- ZnNb2Mn (I41/amd): ML-DFT (r2SCAN) density 8.0 g cm⁻³
- Fe5O6 (Ama2): ML-r2SCAN+U cell volume per atom 11 Å^3/atom
- Y8Ge3O3S (R-3m): ML-r2SCAN+rVV10 400–700 nm absorption cross section per volume of a sphere in water in the small-particle limit 18 μm²/μm³
- Ti2PtPb3O9 (Cm), Pt antisite on the Ti site (Pt_Ti), in the growth regime where the defect forms most readily: ML-r2SCAN with HSE06 band edges (remark: further charges may be stable) formation energy (charge +2, Fermi level at VBM) 0.7 eV